* NiCrTi(PO4)3 in R3c, No. 161: ML-r2SCAN+U and HSE06 largest piezoelectric shear constant d 1.0 pC/N
* Sr2InTaO6 in C2/m, No. 12, lanthanum incorporated on the strontium sublattice (La_Sr), in the growth limit that most favours this defect: ML-r2SCAN with HSE06 band edges (remark: further charges may be stable) formation energy in the 0 charge state with the Fermi level at the valence band maximum 1.7 eV
* GaSi6Ge2Pd20Au3 in Pmmm, No. 47: ML-DFT (r2SCAN) Poisson ratio 0.38
* Cs2K2HgSb2 in R-3m, No. 166, for T = 300 K: ML-r2SCAN+rVV10 median MFP of heat-carrying phonons 17 nm
* KAgHfBr6 in P-31c, No. 163: ML-r2SCAN+rVV10 VB1–VB2 splitting 0.00 eV
* amorphous Co57B35Ba8: ML-DFT (r2SCAN) (remark: a learned potential made the glass) bond length (mean) 2.46 Å
* CsRbAuTl2In4 in I4mm, No. 107: ML-r2SCAN+rVV10 Young's modulus 30 GPa
* Ce8Zr3OS4 in R-3m, No. 166: ML-DFT (r2SCAN) reflectance (λ = 633 nm) 56 %